Estimates for ideal, clean interfaces

crystal, theory, remark, result
NiAs(10-10)/SrCaSi(100) junction, estimated r2SCAN+rVV10, this method failed a lab check: work of separation, work of separation (WoS) 1.74 J/m²
Cu3Au(100)/Cs2S(100) junction, estimated r2SCAN+rVV10, this method failed a lab check: work of separation, work of separation (WoS) 0.53 J/m²
CaTi2O4(010)/NiB(010) junction, estimated r2SCAN+rVV10, -, work of separation (WoS) 2.2 J/m²
HfIr3(111)/YPt3(111) junction, estimated r2SCAN+rVV10, -, work of separation (WoS) 4.96 J/m²
Pm-3m FeCo(110) on Pm-3n V3Ge(100), estimated r2SCAN+rVV10, -, work of separation (WoS) 4.29 J/m²
MoB2(10-11)/TiSi2(021) (Cmcm) junction, estimated r2SCAN+rVV10, -, work of separation (WoS) 3.65 J/m²
Fm-3m ThN(100) on P4/nmm BiOF(001), estimated r2SCAN+rVV10, this method failed a lab check: work of separation, work of separation (WoS) 1.8 J/m²
AuSn(10-10)/Ni3C(01-12) junction, estimated r2SCAN+rVV10, -, work of separation (WoS) 3.04 J/m²
RuAl(110) on Sn-terminated 211 MAX-structured Ti2SnC(0001), estimated r2SCAN+rVV10, "this method has passed no lab check, and failed one on pairs that react", interfacial cleavage energy 3.05 J/m²
F-43m BAs(111)B on Fm-3m Na2O(111), estimated r2SCAN+rVV10, -, work of separation (WoS) 1.59 J/m²
Pnma TiSi(001) on R3m RbIO3(11-20), estimated r2SCAN+rVV10, this method failed a lab check: work of separation, work of separation (WoS) 2.38 J/m²
Pt3Ge(112)/ScPt3(110) junction, estimated r2SCAN+rVV10, -, work of separation (WoS) 3.8 J/m²